The numbers that follow are not calculations or measurements: all are machine-learned estimates of what the specified method would give. Some random noise has been added.

For one F atom in an interstitial position at the interface of Ge (001) with an overlayer of a-Lu0.8Nb0.2O1.7 (remark: an idealized interface; a learned potential made the glass), the interface segregation energy at the surrogate r²SCAN level of theory is -1.8 eV.
Based on surrogate r²SCAN, the dopant segregation energy (best interface site relative to the semiconductor interior, negative if the interface is preferred) for an extra Hf atom between lattice sites where BeAu meets Si (111) (remark: an idealized interface) is estimated at about -1.8 eV.
Note on Fe at an interstitial site at the interface of Pt on Ge (001) (remark: an idealized interface): segregation energy (energy change on moving the dopant from inside the semiconductor to its most stable interface site) with surrogate r²SCAN is -1.71 eV.
Question: For In on a host lattice site where CaGe2 meets Si (111) (remark: an idealized interface), what is the best-site segregation energy in surrogate r²SCAN? Answer: -0.4 eV.
Evaluating the best-site segregation energy (interface minus semiconductor interior) for the Ta2AlC (MAX phase)/Si (111) heterointerface hosting one Fe atom in an interstitial position (remark: an idealized interface) with surrogate r²SCAN gives -2.8 eV.
Going by surrogate r²SCAN, the interfacial segregation energy (energy at the preferred interface site, taking the semiconductor interior as zero) for the Sr5Ge3/Si (110) heterointerface hosting substitutional Te on the Si site (remark: an idealized interface) should be -2.9 eV.
Checked the surrogate r²SCAN segregation energy (minimum dopant energy over interface sites minus its energy within the semiconductor) for Zn at an interstitial site at the plane of contact between Hf5Ge3 (Mn5Si3 type) and Ge (111) (remark: an idealized interface) and got about -1.41 eV.
Density functional theory with surrogate r²SCAN puts the interfacial segregation energy (energy at the preferred interface site, taking the semiconductor interior as zero) for the F interstitial where Mg (hcp) meets Si (111) (remark: an idealized interface) at about -3.5 eV.
If surrogate r²SCAN is used for a-Ga2O3 on Ge (001) with a single Ti interstitial at the interface (remark: an idealized interface; a learned potential made the glass), the resulting interface segregation energy (lowest-energy interface site minus semiconductor bulk site) is -6.59 eV.
